Surrogate-model predictions

Crystal & Method & Remark & Interfacial work of separation [J/m²] \\
\hline
Pmmn TaNi3(100) on Pnma SrCaGe(100) & ML-estimated r2SCAN+rVV10 & this method failed a lab check: work of separation & 1.66 \\